Estimates, from a fitted model

Columns: ML-estimated formation enthalpy [eV/atom]; ML-estimated heat conductivity [W/(m K)]
CsGdAs2H2CO7 is -1.85 1.23
OP2 [No. 58] is -0.88 12.9
MnS13 is -0.14 2.29
Ni2FeGa [Pm-3m] is -0.26 44.8
K2RuCl6 is -1.48 0.92
Li2SiF6 is -3.43 3.92
Sn0.14Ir0.86O2 [No. 136] is -0.96 54
Cs4CrN2O10 [No. 14] is -1.37 0.86
ReO4 is -1.37 3.54
Rb7La2Br13 is -2.12 0.59
MnGa2 [No. 139] is -0.19 12.7
KNdO2 is -2.93 4.03
Mg9B2N8 is -1.01 8.8
Cu14Si19 [No. 167] is -0.03 35.5
Tl2Al5 is 0.08 56
Rb6Mn2Mo3O16 is -2.10 1.33
MgSi2 is -0.03 15.0
C2Hf3Si2SnZr2 is -0.89 22.0
Rb2GeH6 is -0.15 1.44
Ti2PtO6 is -2.39 10.0
YbSc2 is -0.06 6.2
CoCl is -0.71 3.85
CuPH3O5 is -1.55 2.91
Fe1.023Sb0.75Cu0.25 [P63/mmc] is -0.05 10.3